ML estimates for materials that may not exist:

ML-r2SCAN+U predicts that HgTa₂F₆ [C2/m] has a phonon free energy at 298 K of -5 meV atom⁻¹.
ML-r²SCAN gives SrCa₄Ru₁₄O₃₉ [P-1] a phonon free energy at 298 K of 43 meV atom⁻¹.
ML-r²SCAN predicts that ordered CuIn₀.₅Ga₀.₅O₂ [I-42m] has a phonon free energy at 298 K of 17 meV atom⁻¹.
ML-r²SCAN gives CsZr [P-43n] a phonon free energy at 298 K of -85 meV atom⁻¹.
ML-r²SCAN gives BaSrTlInS₅ [P-1] a phonon free energy at 298 K of -35 meV atom⁻¹.
ML-r²SCAN gives Zr₅MoSn₃ [P6₃/mcm] a phonon free energy at 298 K of -30 meV atom⁻¹.
ML-r²SCAN gives Ca₃NbN₃ [Cmcm] a phonon free energy at 298 K of 24 meV atom⁻¹.
ML-r²SCAN gives Ba₃Al₂Si₂ [Immm] a phonon free energy at 298 K of -35 meV atom⁻¹.
ML-r²SCAN predicts that Be₂GaPN₄ [I-4] has a phonon free energy at 298 K of 102 meV atom⁻¹.
ML-r²SCAN predicts that Mg₉Sc₁₂Sn₁₃Te₃ [Fd-3m] has a phonon free energy at 298 K of -29 meV atom⁻¹.
ML-r2SCAN+rVV10 predicts that Y₂O₂Se [Imm2] has a phonon free energy at 298 K of 12 meV atom⁻¹.
ML-r²SCAN predicts that FeAl₂S₄ [I-42m] has a phonon free energy at 298 K of 14 meV atom⁻¹.
ML-r²SCAN gives ScWSi4 [Pbam] a phonon free energy at 298 K of 18 meV atom⁻¹.
ML-r2SCAN+U gives CuFeAs₂O₇ [C2] a phonon free energy at 298 K of 38 meV atom⁻¹.
ML-r²SCAN predicts that CsCr₃(SeO₃)₂F₆ [R-3] has a phonon free energy at 298 K of 31 meV atom⁻¹.
ML-r2SCAN+U predicts that Cs₃SrNi₂F₉ [P-3m1] has a phonon free energy at 298 K of -12 meV atom⁻¹.
ML-r2SCAN+U predicts that NiF3 [R-3] has a phonon free energy at 298 K of 37 meV atom⁻¹.
ML-r²SCAN gives Rb2MgNb2B2S4O22 [Cm] a phonon free energy at 298 K of 66 meV atom⁻¹.
ML-r²SCAN gives Sr₄TaSb₇O₂₄ [P-31m] a phonon free energy at 298 K of 40 meV atom⁻¹.
ML-r²SCAN gives Ba₂Cu(AsO₄)₂ [C2/m] a phonon free energy at 298 K of 28 meV atom⁻¹.
ML-r2SCAN+rVV10 predicts that NbSb₂ [P-3m1] has a phonon free energy at 298 K of -31 meV atom⁻¹.
ML-r2SCAN+U predicts that NaFe(SeO₄)₂ [C2/m] has a phonon free energy at 298 K of 42 meV atom⁻¹.
ML-r²SCAN predicts that BaAg(SO₄)₂ [C2/m] has a phonon free energy at 298 K of 48 meV atom⁻¹.
ML-r2SCAN+U gives LiFeF4 [P21/c] a phonon free energy at 298 K of 25 meV atom⁻¹.